Formula & Theory & ρ [g cm⁻³] \\
\hline
glassy tellurium lanthanum magnesium oxide (La/(Te+La+Mg) = 0.14, Mg/(Te+La+Mg) = 0.09) & an ML model of a learned potential & 4.85 \\
glassy Si–Te–S (9 at.% Si, 77 at.% Te and 14 at.% S) & an ML model of a learned potential & 5.04 \\